# Output of a DFT surrogate for real and hypothetical materials

In0.375Ga0.625As/In0.5Al0.5As0.0625P0.9375 on In0.25Ga0.75As(001) by ML-HSE06 with spin–orbit coupling (remark: this method failed a lab check) → hole barrier from the first layer into the second 0.70 eV
ZnTe₀.₅S₀.₅/InP heterostructure on a (001) GaAs₀.₈₇₅Sb₀.₁₂₅ substrate by ML-HSE06 with spin–orbit coupling (remark: this method failed a lab check) → hole barrier from the first layer into the second -0.05 eV
In₀.₂₅Ga₀.₇₅As₀.₅P₀.₅/Ga₀.₈₇₅In₀.₁₂₅As heterostructure on a (001) GaAs substrate by ML-HSE06 with spin–orbit coupling (remark: this method failed a lab check) → hole barrier from the first layer into the second -0.25 eV
Ge/Ge₀.₁₅₆₂₅Si₀.₈₄₃₇₅ heterostructure on a (110) GaP substrate by ML-HSE06 with spin–orbit coupling (remark: this method failed a lab check) → hole barrier from the first layer into the second 0.90 eV